Estimated by a model fitted to DFT

I4/mmm Mn₃Ga(001) covered by Fm3̄m silver(100) by surrogate r2SCAN+rVV10 -> work of separation per unit area 2.59 J/m2
Im3̄m cesium(100) covered by Pm3̄m niobium monoxide (110) by surrogate r2SCAN+rVV10 -> work of separation per unit area 0.72 J/m2
film of iridium(111) on titanium monosilicide (110) by surrogate r2SCAN+rVV10 (remark: this method has passed no lab check, and failed one on pairs that react) -> interface separation energy 4.27 J/m2
Pnma strontium carbonate (001) covered by Fm3̄m thorium(110) by surrogate r2SCAN+rVV10 (remark: this method failed a lab check: work of separation) -> work of separation per unit area 1.31 J/m2
P3̄m1 titanium disulfide (0001) covered by P6₃/mmc Nb₄AlC₃(0001) by surrogate r2SCAN+rVV10 (remark: this method failed a lab check: work of separation) -> work of separation per unit area 2.78 J/m2
R3̄m boron suboxide (0001) covered by P6₃/mmc hafnium(0001) by surrogate r2SCAN+rVV10 (remark: this method failed a lab check: work of separation) -> work of separation per unit area 4.83 J/m2
P3̄m1 titanium ditelluride (0001) covered by P4/mmm platinum manganese (110) by surrogate r2SCAN+rVV10 -> work of separation per unit area 1.35 J/m2
Pm-3m ZrRh3(100) on I4/mcm Zr2Ni(211) by surrogate r2SCAN+rVV10 -> work of separation per unit area 5.08 J/m2
Fm3̄m lanthanum(111) covered by P6₃/mmc hafnium(0001) by surrogate r2SCAN+rVV10 -> work of separation per unit area 2.58 J/m2
Pm-3m Pd3Sn(110) on Fm-3m AgCl(100) by surrogate r2SCAN+rVV10 (remark: this method failed a lab check: work of separation) -> work of separation per unit area 1.6 J/m2
I4/mmm hafnium dihydride (112) covered by Pm3̄m PrMg(110) by surrogate r2SCAN+rVV10 -> work of separation per unit area 2.02 J/m2
P4₂/mnm tin dioxide (110) covered by Fd3̄m magnesium aluminate (110) by surrogate r2SCAN+rVV10 -> work of separation per unit area 1.26 J/m2
Pbam Ru₅Si₃(010) covered by C2/m Ni₃Sn₄(100) by surrogate r2SCAN+rVV10 -> work of separation per unit area 3.65 J/m2
P3̄m1 hafnium disulfide (0001) covered by Fd3̄m LaPt₂(111) by surrogate r2SCAN+rVV10 (remark: this method failed a lab check: work of separation) -> work of separation per unit area 1.5 J/m2
Pm3̄m thallium chloride (110) covered by Cmcm zirconium monosilicide (010) by surrogate r2SCAN+rVV10 (remark: this method failed a lab check: work of separation) -> work of separation per unit area 0.59 J/m2
I4̄2d copper indium sulfide (101) covered by P6/mmm LaZn₅(101̄0) by surrogate r2SCAN+rVV10 (remark: this method failed a lab check: work of separation) -> work of separation per unit area 1.93 J/m2
P3̄m1 SrMg₂N₂(0001) covered by R3̄c Zr₃O(0001) by surrogate r2SCAN+rVV10 (remark: this method failed a lab check: work of separation) -> work of separation per unit area 1.69 J/m2
I4₁/a silver pertechnetate (101) covered by P6₃/mmc Ti₂AlC(0001) by surrogate r2SCAN+rVV10 (remark: this method failed a lab check: work of separation) -> work of separation per unit area 5.35 J/m2
P4/mmm platinum manganese (101) covered by Fm3̄m iridium(100) by surrogate r2SCAN+rVV10 -> work of separation per unit area 4.97 J/m2
Pnnm calcium bromide (100) covered by P6₃/mmc dihafnium sulfide (0001) by surrogate r2SCAN+rVV10 (remark: this method failed a lab check: work of separation) -> work of separation per unit area 0.97 J/m2
Pm-3m ZrRh3(110) on I4/mmm Rb2HgO2(001) by surrogate r2SCAN+rVV10 (remark: this method failed a lab check: work of separation) -> work of separation per unit area 0.41 J/m2
In(101) on ZnAl2O4(001) (spinel structure) by surrogate r2SCAN+rVV10 (remark: this method failed a lab check: a work of adhesion's change between two substrates) -> interface separation energy 0.49 J/m2
Fm3̄m Co₂MnGa(110) covered by Pnnm chromium tetraboride (101) by surrogate r2SCAN+rVV10 -> work of separation per unit area 4.03 J/m2
Cmmm BiTi8O7(010) on Fm-3m Ag(111) by surrogate r2SCAN+rVV10 -> work of separation per unit area 1.31 J/m2